Tm2NiSn [Amm2] by ML-r2SCAN, quasi-harmonic to first order → α_V/3 at 300 K (r2SCAN) 12.0 ppm/K
DySc5TeSe3S5 [P1] by ML-DFT-r2SCAN → modulus of rigidity 31.1 GPa
LuAl3O6 [Pca21], Al and Lu on each other's sites, charge: 0 by ML-DFT-r2SCAN → close anti-site pair energy 2.82 eV
InAs/CdSe heterojunction, strained to GaSb (001) by ML-HSE06 with spin–orbit coupling (remark: this method failed a lab check) → valence band offset E_v(InAs) − E_v(CdSe) 0.78 eV